Surrogate-model predictions

Calculations on a film of P-Ti₃AlC(100) on orthorhombic Sr₃Sn₂O₇(100) with ML-predicted r2SCAN+rVV10 (remark: this method failed a lab check: work of separation) yield a work of separation of 1.82 J/m².

With ML-predicted r2SCAN+rVV10, we obtain for a film of tetragonal Nb₄O₅(201) on CaF2-type NiSi₂(111) a work of separation of 1.74 J/m².

With ML-predicted r2SCAN+rVV10, we obtain for a film of C49 ZrSi₂(001) on rhombohedral RbTbS₂(101̄4) (remark: this method failed a lab check: work of separation) a work of separation of 0.75 J/m².

Calculations on a film of tetragonal Mo₃B₂(201) on hexagonal Nb₃Se₄(101̄0) with ML-predicted r2SCAN+rVV10 yield a work of separation of 2.08 J/m².

With ML-predicted r2SCAN+rVV10, we obtain for I4/mcm Mo5Si3(101) on Pbcn W2C(010) a work of separation of 5.58 J/m².

Calculations on a film of trigonal CaCd₂Sb₂(0001) on trigonal CaMg₂Bi₂(0001) with ML-predicted r2SCAN+rVV10 yield a work of separation of 1.19 J/m².

Calculations on a film of cubic YPt₃(110) on orthorhombic KO(110) with ML-predicted r2SCAN+rVV10 (remark: this method failed a lab check: work of separation) yield a work of separation of 1.18 J/m².

Calculations on a film of tetragonal Si₃Ge(110) [diamond structure (100)] on tetragonal BiOI(001) with ML-predicted r2SCAN+rVV10 yield a work of separation of 0.31 J/m².